Learned estimates of DFT results (not first-principles results)

formula  symmetry  method  result
AgLuMo2O8  P2/c  ML-DFT-r2SCAN  electronic contribution to the dielectric constant from r2SCAN 5.1
monoclinic MnMoO6Sr2  #12  ML-DFT-HSE06  ε∞ 5.2
triclinic Ag2Al2CsK2MoO8  #2  ML-r²SCAN+U and HSE06  ε∞ 3.3
triclinic BaBi2CaZn  #2  ML-r²SCAN and r²SCAN+rVV10  ε∞ 14
orthorhombic Cu2GeO6Si  #51  ML-HSE06, on the structure from r²SCAN+U  ε∞ 3.0
triclinic BaBi2Ge3O12Sr2  #2  ML-DFT-r2SCAN  ε∞ 3.7
monoclinic O9Pt2SnSr3  #5  ML-DFT-HSE06  ε∞ 4.8
elpasolite F6FeKRb2  -  ML-r²SCAN+U and HSE06  ε∞ 2.1
MnHfCoO5  Pnma  ML-HSE06, on the structure from r²SCAN+U  ε∞ 4.8
monoclinic Cu2MnS6Sb2  #14  ML-r²SCAN+rVV10 and HSE06  ε∞ 10
monoclinic HgCrO4 (mercuric chromate)  #15  ML-HSE06, on the structure from r²SCAN+U  ε∞ 4.3
monoclinic B2F8Mo  #15  ML-r²SCAN+U and HSE06  ε∞ 2.0